Surrogate-model predictions

compound, method, remark, work of separation [J/m²]
P213 RuSi(110) on I-43d Th3Sb4(110), ML-r²SCAN+rVV10, -, 2.5
P6/mmm BaAg₅(112̄1)/Im3̄m Li(100), ML-r²SCAN+rVV10, -, 1.3
Amm2 BaTiO₃(010)/Fm3̄m SrF₂(110), ML-r²SCAN+rVV10, -, 0.9
P4₁2₁2 Ti₅Si₄(100)/P4₂/mnm NiF₂(110), ML-r²SCAN+rVV10, this method failed a lab check: work of separation, 1.3
Pnnm CuSe₂(101)/P6₃cm GdInO₃(101̄0), ML-r²SCAN+rVV10, this method failed a lab check: work of separation, 1.1
I4̄2d CuBS₂(110)/I4/mmm Rb₂CaH₄(001), ML-r²SCAN+rVV10, -, 0.4
P6₃/mmc Re(101̄0)/F4̄3m InSb(110), ML-r²SCAN+rVV10, this method failed a lab check: work of separation, 2.2
P6/mmm LaCu2(10-10) on Pnma BaH2(100), ML-r²SCAN+rVV10, this method failed a lab check: work of separation, 1.4